# Surrogate-model predictions for real and hypothetical materials

Ba7Ga4As9 (Pmmn, orthorhombic) was studied in ML-r²SCAN+rVV10, where its elastic constant (C13) equals 26 GPa.
Within ML-DFT-r2SCAN, Zr8Al16Co3Cu (R-3m) is found to have an elastic constant (C13) of 65 GPa.
Within ML-DFT-r2SCAN, Hf2In5 (P4/mbm) is found to have an elastic constant (C13) of 51 GPa.
pyroxene CaMnGe2O6 was studied in ML-r²SCAN+U, where its elastic constant (C13) equals 69 GPa.
LaSbPd6 (P4/mmm, tetragonal) was studied in ML-DFT-r2SCAN, where its elastic constant (C13) equals 109 GPa.
KNa2Ti3Nb3O15 (P6_222, hexagonal) was studied in ML-r²SCAN+rVV10, where its elastic constant (C13) equals 72 GPa.
Within ML-DFT-r2SCAN, Mg4RhPtSi2 (P-6m2, hexagonal) is found to have an elastic constant (C13) of 35 GPa.
Within ML-DFT-r2SCAN, Zr2TiAl3 (R-3m, rhombohedral) is found to have an elastic constant (C13) of 60 GPa.
Pt4Au5P (P-42m) was studied in ML-DFT-r2SCAN, where its elastic constant (C13) equals 164 GPa.
Within ML-r²SCAN+rVV10, ordered Ba2As0.5P0.5 (P4/mmm, tetragonal) is found to have an elastic constant (C13) of 17 GPa.
ZnSnSbN (I2_12_12_1, orthorhombic) was studied in ML-r²SCAN+rVV10, where its elastic constant (C13) equals 49 GPa.
Within ML-DFT-r2SCAN, Al3Co3Ge2W (P-62m, hexagonal) is found to have an elastic constant (C13) of 115 GPa.
Ni2RhTe6 (P-31m, trigonal) was studied in ML-r²SCAN+rVV10, where its elastic constant (C13) equals 32 GPa.
LaAg3F12 (R-3c, rhombohedral) was studied in ML-DFT-r2SCAN, where its elastic constant (C13) equals 27 GPa.
CoMg2 (Cmcm, orthorhombic) was studied in ML-DFT-r2SCAN, where its elastic constant (C13) equals 33 GPa.
Within ML-DFT-r2SCAN, MoAgGe (P-6m2, hexagonal) is found to have an elastic constant (C13) of 94 GPa.
Zr4Ta2C5 (C2/m, monoclinic) was studied in ML-DFT-r2SCAN, where its elastic constant (C13) equals 124 GPa.
PtSi2Zn (I-4m2, tetragonal) was studied in ML-DFT-r2SCAN, where its elastic constant (C13) equals 105 GPa.
Within ML-DFT-r2SCAN, Ti21Cu5Bi7Te11 (P4/nmm) is found to have an elastic constant (C13) of 28 GPa.
Within ML-DFT-r2SCAN, MgZrTe3 (C2/m, monoclinic) is found to have an elastic constant (C13) of 24 GPa.
Within ML-r²SCAN+rVV10 and r²SCAN, Ag4HfS4 (I-42m, tetragonal) is found to have an elastic constant (C13) of 51 GPa.
Sc4ZnCu2Si (R-3) was studied in ML-DFT-r2SCAN, where its elastic constant (C13) equals 48 GPa.
Hf5InSn3 (P6_3/mcm, hexagonal) was studied in ML-DFT-r2SCAN, where its elastic constant (C13) equals 58 GPa.
Within ML-DFT-r2SCAN, Sc2CuRu8 (P4/mmm, tetragonal) is found to have an elastic constant (C13) of 169 GPa.
SbTe (Imm2, orthorhombic) was studied in ML-r²SCAN+rVV10, where its elastic constant (C13) equals 18 GPa.
AcY2PtAu5 (P-62m, hexagonal) was studied in ML-DFT-r2SCAN, where its elastic constant (C13) equals 76 GPa.
Within ML-DFT-r2SCAN, RuPd3Sn4 (P2/m, monoclinic) is found to have an elastic constant (C13) of 94 GPa.
Within ML-r²SCAN+rVV10, Ga5Bi3SbAu (P6422) is found to have an elastic constant (C13) of 38 GPa.
MgSmNiO3Cl (P4/nmm) was studied in ML-DFT-r2SCAN, where its elastic constant (C13) equals 56 GPa.
Sr2Cr2Pb4O13 (C2/m, monoclinic) was studied in ML-r²SCAN+U, where its elastic constant (C13) equals 60 GPa.
Within ML-DFT-r2SCAN, Ti4Al25Ag3Sn (C2/m, monoclinic) is found to have an elastic constant (C13) of 62 GPa.
LuCoSi (Pnma, orthorhombic) was studied in ML-DFT-r2SCAN, where its elastic constant (C13) equals 73 GPa.